Crystal & Symmetry & System & Functional & Surface formation energy [J/m2] \\
\hline
ordered K$_2$BeSn$_{0.5}$Ge$_{0.5}$Te$_4$(013) surface & F222 & - & ML-r2SCAN+rVV10 & 0.32 \\
Fr$_3$Mg$_2$Rb$_3$(10-10) surface & P6$_3$/mmc & - & ML-r2SCAN+rVV10 & 0.15 \\
Ba3SrAu & Cm & (101) surface & ML-r2SCAN meta-GGA & 0.34 \\
C$_3$Ta$_2$Ti$_2$(12-32) surface & R-3m & - & ML-r2SCAN meta-GGA & 2.36 \\
Ba8CuGa2 & C2/m & (010) surface & ML-r2SCAN meta-GGA & 0.39 \\
ordered HoIn$_{1.5}$Ga$_{0.5}$B$_2$(100) surface & I4/mmm & - & ML-r2SCAN meta-GGA & 0.82 \\
GeTeS & P-1 & (100) surface & ML-r2SCAN+D4 & 0.12 \\
Mg$_{15}$O$_{14}$(001) surface & P4/mmm & - & ML-r2SCAN meta-GGA & 0.66 \\
Br$_2$Fe$_2$S(210) surface & Pnma & - & ML-r2SCAN+rVV10 & 0.29 \\
Lu$_3$N(01-13) surface & P-3m1 & - & ML-r2SCAN+D4 & 1.29 \\
PrRe4Ga4 & P42/n & (130) surface & ML-r2SCAN meta-GGA & 1.65 \\
SiY$_2$(001) surface & Pnma & - & ML-r2SCAN+rVV10 & 1.28 \\
Co$_3$CuSb$_{12}$(01-12) surface & R-3 & - & ML-r2SCAN meta-GGA & 0.75 \\
RhSbSc(012) surface & Pnma & - & ML-r2SCAN meta-GGA & 1.24 \\
Ag9Sn4Sb3Pd28 & I-42m & (102) surface & ML-r2SCAN meta-GGA & 1.26 \\
Al$_2$O$_6$Ru(201) surface & P-42$_1$m & - & ML-r2SCAN meta-GGA & 1.15 \\
HfMgNd$_2$O$_6$(102) surface & P2$_1$/c & - & ML-r2SCAN meta-GGA & 1.48 \\
Al$_2$N$_{10}$(0001) surface & R-3m & - & ML-r2SCAN meta-GGA & 0.03 \\
Au$_3$La$_3$Pd$_2$(10-10) surface & P-62m & - & ML-r2SCAN meta-GGA & 1.00 \\
Co$_2$HfIn(001) surface & P4/mmm & - & ML-r2SCAN meta-GGA & 1.87 \\
Sc$_6$Si(111) surface & Pbcm & - & ML-r2SCAN meta-GGA & 1.40 \\
AlBe$_2$LiS$_2$Se$_2$(10-1) surface & Pc & - & ML-r2SCAN meta-GGA & 0.52 \\
La$_2$O$_6$ZnZr(010) surface & P2$_1$/c & - & ML-r2SCAN+rVV10 & 1.31 \\
N$_4$Ti$_2$W(010) surface & Cmmm & - & ML-r2SCAN meta-GGA & 1.10 \\